Estimates, from a fitted model

For each compound: ML-estimated formation enthalpy [eV/at.]; ML-estimated thermal conductivity κ [W/(m K)]; ML-estimated Debye temperature θ_D [K]; ML-estimated bulk modulus [GPa]
Na2CdBr4 = -1.53, 0.78, 157, 19.0
Tl2Ag6Mo3S10 = -0.43, 0.497, 149, 28.3
C2O3 (P2_1/c) = -0.98, 4.49, 299, 15.1
CaBe2F6 = -3.80, 4.31, 463, 55
KGa = -0.18, 2.54, 194, 17.1
RbH2BrO = -1.41, 0.99, 178, 14.6
SeF4 = -1.68, 1.28, 184, 10.8
Ce9MnAl12Si19 = -0.53, 8.6, 369, 88